SrCu2P4 in P-6m2; ML-DFT (r2SCAN); interband ε2 (3 eV) 11.4
TaRhPdNi in I-4m2, no. 119; ML-DFT (r2SCAN); interband ε2 (3 eV) 27.0
YbPd2Zr in Pnma, no. 62; ML-DFT (r2SCAN); interband ε2 (3 eV) 11.4
Mg6ScCd2Pt in R3m, no. 160; ML-DFT (r2SCAN); interband ε2 (3 eV) 10.5
CaMg2Au2 in I4/mmm, no. 139; ML-DFT (r2SCAN); interband ε2 (3 eV) 3.84
Sc2Ag2Sn in Immm; ML-DFT (r2SCAN); interband ε2 (3 eV) 11.2
YHg10Ir2 in Fmmm; ML-DFT (r2SCAN); interband ε2 (3 eV) 15.3
Hf2Zr2Nb4Al5Cu16Ge2 in I-4; ML-DFT (r2SCAN); interband ε2 (3 eV) 14.4
AlTe3 in Cmcm, no. 63; ML-r²SCAN+rVV10; interband ε2 (3 eV) 10.6
Nb2MoTe4 in I4/mmm, no. 139; ML-r²SCAN+rVV10; interband ε2 (3 eV) 14.4
Sr2ZrNi2 in Cmmm, no. 65; ML-DFT (r2SCAN); interband ε2 (3 eV) 9.3
BaYSiRu3 in I212121; ML-DFT (r2SCAN); interband ε2 (3 eV) 12.8
SrCuZnAl in R3m, no. 160; ML-DFT (r2SCAN); interband ε2 (3 eV) 6.50
Ni2GaSn3 in C2221, no. 20; ML-DFT (r2SCAN); interband ε2 (3 eV) 19.5
GaGeAs2 in P4/mmm, no. 123; ML-r²SCAN+rVV10; interband ε2 (3 eV) 15.9
Sr2Ir2InSn3 in Cm, no. 8; ML-DFT (r2SCAN); interband ε2 (3 eV) 10.9
Al4Co5Pd3Pt2Rh18 in P4mm; ML-DFT (r2SCAN); interband ε2 (3 eV) 14.6
Ca3Co4Si4 in Immm; ML-DFT (r2SCAN); interband ε2 (3 eV) 8.7
SrAu2PAl in P4/nmm; ML-DFT (r2SCAN); interband ε2 (3 eV) 11.0
MnPtCuAl in Pmmm, no. 47; ML-DFT (r2SCAN); interband ε2 (3 eV) 11.5
Ca3Ir2Sn4 in C2/m, no. 12; ML-DFT (r2SCAN); interband ε2 (3 eV) 11.6
ScMgPdAu in F-43m; ML-DFT (r2SCAN); interband ε2 (3 eV) 7.45
Sc4Zr4In in I4/mmm, no. 139; ML-DFT (r2SCAN); interband ε2 (3 eV) 12.6
Ti10HgSb6 in P-1, no. 2; ML-DFT (r2SCAN); interband ε2 (3 eV) 12.3
LaMgAg in P4/nmm, no. 129; ML-DFT (r2SCAN); interband ε2 (3 eV) 6.46
Sn5PdAg4 in P4/mmm, no. 123; ML-DFT (r2SCAN); interband ε2 (3 eV) 8.8
InHf4Te8 in I4/mcm, no. 140; ML-r²SCAN+rVV10; interband ε2 (3 eV) 7.41
Er3Sc33Zn2Ru3Rh in Immm, no. 71; ML-DFT (r2SCAN); interband ε2 (3 eV) 11.8
Ba3Pd4Al2 in C2/m; ML-DFT (r2SCAN); interband ε2 (3 eV) 7.8
La2AgGa7 in P4mm; ML-DFT (r2SCAN); interband ε2 (3 eV) 18.2
Y2ZrV3Ge3 in I4/mmm; ML-DFT (r2SCAN); interband ε2 (3 eV) 13.4
Hf2Ga28WSe14 in P42/mnm; ML-DFT (r2SCAN); interband ε2 (3 eV) 17.3